A fitted model's guesses (not simulated directly):

ML-DFT-r2SCAN run on BaSrY2 [F-43m] finished: modulus of rigidity (G) = 11.1 GPa
ML-DFT-r2SCAN run on Ni29O16 [#166] finished: modulus of rigidity (G) = 63 GPa